tetragonal CuGaSe2 (110) with a cubic KF (100) overlayer / ML-r²SCAN+rVV10 with HSE06 band edges / VBM of KF relative to CuGaSe2: -3.67 eV
Rh3Sr on amorphous HfO2 / ML-r2SCAN meta-GGA (remark: a learned potential made the glass) / unrelaxed interfacial separation energy per unit area: 2.39 J/m²
CdSe/In0.8125Ga0.1875P on InP(001) / ML-HSE06 + spin-orbit coupling (remark: this method failed a lab check) / CBM of In0.8125Ga0.1875P relative to CdSe: 0.37 eV
Na7LiPt8P8S16 (space group P1) / ML-r²SCAN, over all directions / effective mass of electrons: 0.74 m_e
amorphous Ge63Te19Se18 / ML-r²SCAN with HSE06's shift (remark: a learned potential made the glass; this method failed a lab check) / estimated band gap energy by the Tauc method: 0.42 eV
cubic In7AlAs8 (space group No. 198) / ML-r²SCAN+rVV10 (remark: without LO-TO splitting) / highest optical phonon frequency at Γ: 331 1/cm
Hf3Cr2Si4MoRh2 (space group Cmme), (001) surface / ML-r2SCAN meta-GGA / ΔE_H* (r2SCAN): -0.94 eV
monoclinic Sm2(GeN2)3 (space group No. 12), (010) face, from the bulk band edges / ML-HSE06 hybrid DFT (remark: 4f levels left out) / ionization potential: 4.94 eV
Zn (0001)–Li2SiO3 (100) (lithium metasilicate structure) interface / ML-r²SCAN+rVV10 with HSE06 band edges / n-type Schottky barrier: 3.26 eV
TaNb2VSb3Te9 (space group P-3m1), neutral Te vacancy, Te-rich / ML-r2SCAN meta-GGA / E_form: 2.56 eV
triclinic Gd3Y7Hf3Bi6O32 (space group No. 2) / ML-r²SCAN, without spin-orbit coupling, over all directions / effective mass of electrons: 1.40 m_e
amorphous 45.6Bi2O3·29.8Al2O3·24.6ZrO2 / ML-r2SCAN meta-GGA (remark: a learned potential made the glass) / static dielectric constant: 20.0